tetragonal Ca3Co2Ni intermetallic (space group P4/mmm) by ML-r2SCAN => states at Fermi level with spin-orbit coupling 0.446 per eV per atom
Ta5Fe4B6W3C2 (space group P4/nmm) by ML-r2SCAN => states at Fermi level with spin-orbit coupling 0.306 per eV per atom
tetragonal HfIr2Au6 intermetallic (space group P42/m) by ML-r2SCAN => states at Fermi level with spin-orbit coupling 0.369 per eV per atom
orthorhombic Ba3In4GeBi4As4 (space group Cmmm) by ML-r2SCAN+rVV10 => states at Fermi level with spin-orbit coupling 0.208 per eV per atom